Estimated by a model fitted to DFT

Formula	Symmetry	Case	Functional	Complex binding energy (positive = bound) for C_Hf[2-] + Nb_Hf[0] → (C_Hf–Nb_Hf)[2-] [eV]
monoclinic HfO2	P21/c	C on Hf's site next to Nb on Hf's site	ML-HSE06	0.5